Estimates, from a fitted model

We study TmNi4Ge2, whose ML-estimated Debye temperature is 344 K.
SrCrS3 [R-3c] — ML-estimated Debye temperature θ_D: 311 K
Thanks — so MgZn5P has an ML-estimated Debye characteristic temperature of 273 K, right?
Chapter 3 focuses on LaNi2SnP, with an ML-estimated Debye temperature of 270 K.
CePN3 (room temperature) — ML-estimated Debye temperature: 844 K
The ML-estimated Debye temperature θ_D of LiSb2Rh is roughly 180 K.